Neural-network predictions (not simulated directly).

formula; symmetry; system; method; result
CdSb2O6; P4_2/mnm; 300 K; ML-r²SCAN; lattice thermal conductivity κ_pure of isotopically pure material 15.1 W/(m K)
Ag3NSO3; R3c; -; ML-r²SCAN; Tr(κL)/3 of the isotopically pure material at 300 K (BTE, r2SCAN functional) 0.84 W/(m K)
HfZrMnNiO6; P-1; 300 K; ML-r2SCAN+U; lattice thermal conductivity κ_pure of isotopically pure material 4.5 W/(m K)
Ag2NiGeS4; P2/m; 300 K; ML-r2SCAN+U; lattice thermal conductivity κ_pure of isotopically pure material 2.15 W/(m K)
BeInAlS4; I-4; 300 K; ML-r2SCAN+rVV10; lattice thermal conductivity κ_pure of isotopically pure material 11.8 W/(m K)
C5H9ErN2O8; C222_1; 300 K; ML-r2SCAN+rVV10; lattice thermal conductivity κ_pure of isotopically pure material 1.29 W/(m K)
In2GaP3; F-43m; temperature: 300; ML-r2SCAN+rVV10; Tr(κL)/3 of the isotopically pure material at 300 K (BTE, r2SCAN functional) 51 W/(m K)
Cs3TlAs2; Pbca; temperature: 300; ML-r2SCAN+rVV10; Tr(κL)/3 of the isotopically pure material at 300 K (BTE, r2SCAN functional) 0.288 W/(m K)
AgAlSiS4; I-4; 300 K; ML-r²SCAN; lattice thermal conductivity κ_pure of isotopically pure material 2.56 W/(m K)
Sc2W3N6; Cm; temperature: 300; ML-r²SCAN; Tr(κL)/3 of the isotopically pure material at 300 K (BTE, r2SCAN functional) 37 W/(m K)
BaMg2(PO4)2; P-3; 300 K; ML-r²SCAN; lattice thermal conductivity κ_pure of isotopically pure material 1.63 W/(m K)
BaSiSe3; C2/m; 300 K; ML-r2SCAN+rVV10; lattice thermal conductivity κ_pure of isotopically pure material 0.70 W/(m K)
CuTcO4; I41/a; at 300 K; ML-r2SCAN+U; lattice thermal conductivity κ_pure of isotopically pure material 1.49 W/(m K)
Cu3SnP7; P21/m; at 300 K; ML-r2SCAN+rVV10; lattice thermal conductivity κ_pure of isotopically pure material 3.8 W/(m K)
NaLi5BeTe4; C2/c; at 300 K; ML-r²SCAN; lattice thermal conductivity κ_pure of isotopically pure material 1.13 W/(m K)
Fr2K2PuCd2Cl12; P1; at 300 K; ML-r2SCAN+U; lattice thermal conductivity κ_pure of isotopically pure material 0.35 W/(m K)
RbBSn5; P2_1; -; ML-r2SCAN+rVV10; Tr(κL)/3 of the isotopically pure material at 300 K (BTE, r2SCAN functional) 1.25 W/(m K)
Sn15GeS32; R-3m; temperature: 300; ML-r2SCAN+rVV10; Tr(κL)/3 of the isotopically pure material at 300 K (BTE, r2SCAN functional) 5.6 W/(m K)
CaTiO3; P63/mmc; at 300 K; ML-r²SCAN; lattice thermal conductivity κ_pure of isotopically pure material 4.3 W/(m K)
CoSb3; Im-3; -; ML-r²SCAN; Tr(κL)/3 of the isotopically pure material at 300 K (BTE, r2SCAN functional) 12.6 W/(m K)
Ba2NiN2; I4/mmm; 300 K; ML-r²SCAN; lattice thermal conductivity κ_pure of isotopically pure material 4.0 W/(m K)
TiNiO3; Cmme; 300 K; ML-r2SCAN+U; lattice thermal conductivity κ_pure of isotopically pure material 13.1 W/(m K)
CuTi2O2(AsO4)2; P2_1/c; 300 K; ML-r²SCAN; lattice thermal conductivity κ_pure of isotopically pure material 3.6 W/(m K)
CrBF6; P-1; 300 K; ML-r2SCAN+U; lattice thermal conductivity κ_pure of isotopically pure material 5.8 W/(m K)
Rb2ZnSnSe4; Fddd; -; ML-r²SCAN; Tr(κL)/3 of the isotopically pure material at 300 K (BTE, r2SCAN functional) 0.52 W/(m K)
Al2C2O7; Pmn21; -; ML-r²SCAN; Tr(κL)/3 of the isotopically pure material at 300 K (BTE, r2SCAN functional) 9.2 W/(m K)
CaGeAs2; I-42d; temperature: 300; ML-r2SCAN+rVV10; Tr(κL)/3 of the isotopically pure material at 300 K (BTE, r2SCAN functional) 0.95 W/(m K)
Cu4TiTe4; P-43m; at 300 K; ML-r2SCAN+rVV10; lattice thermal conductivity κ_pure of isotopically pure material 4.8 W/(m K)
YPaO4; R-3c; temperature: 300; ML-r²SCAN; Tr(κL)/3 of the isotopically pure material at 300 K (BTE, r2SCAN functional) 9.0 W/(m K)
NdSb3O9; Cmcm; at 300 K; ML-r²SCAN; lattice thermal conductivity κ_pure of isotopically pure material 8.0 W/(m K)
CuIn5S8; P-42m; 300 K; ML-r2SCAN+rVV10; lattice thermal conductivity κ_pure of isotopically pure material 4.6 W/(m K)
Li3La3Ti9Ni12As16; P31m; at 300 K; ML-r²SCAN; lattice thermal conductivity κ_pure of isotopically pure material 4.2 W/(m K)